Q: What does ML-r2SCAN+rVV10 with HSE06 band edges give for monolayer BiOI on TaSe2 (remark: this method failed a lab check)?
A: The electron barrier is 0.8 eV.

Q: What does ML-r2SCAN+U give for SbMo3Se12 [P1]?
A: The predicted band gap is 0.5 eV.

Task: estimate the ML-r2SCAN+rVV10 result for RbAgLaBr$_{5}$ [C2/c].
Answer: mean electron effective mass 4 m_e

Task: estimate the ML-HSE06 hybrid DFT result for Mg2TaN3 [Cmc21].
Answer: static dielectric constant 9

Q: What does ML-r2SCAN with HSE06 band edges give for Zr3Ga2 on β-Ga2O3(100) (remark: this method failed a lab check)?
A: The electron barrier is 0.1 eV.

Q: What does ML-r2SCAN and r2SCAN+rVV10 give for (H$_{3}$O)CdCl$_{3}$ [Pnma]?
A: The electronic permittivity is 2.9.

Q: What does ML-r2SCAN with HSE06 band edges give for Zn on O's site in Y3AlO6 [Cmc21] (remark: further charges may be stable)?
A: The transition level above valence band (0/-1) is 4.5 eV.

Q: What does ML-r2SCAN meta-GGA give for a dilute solid solution of silver in molybdenum?
A: The heat of solution from its element is 2.0 eV.

Task: estimate the ML-r2SCAN meta-GGA result for ZrPd on an a-SiO$_{2}$ substrate (remark: a learned potential made the glass).
Answer: unrelaxed work of separation 1.9 J/m²

Q: What does ML-HSE06+D3 give for TlRe$_{8}$Te$_{8}$S$_{8}$Cl$_{31}$ [P1]?
A: The formation energy is -0.7 eV/atom.

Q: What does ML-HSE06 hybrid DFT give for Rb$_{2}$BaCeSe$_{4}$ [P2/m]?
A: The predicted band gap is 1.7 eV.

Task: estimate the ML-r2SCAN meta-GGA result for Cs3ScAs2O6 [P-3m1].
Answer: predicted band gap 3.6 eV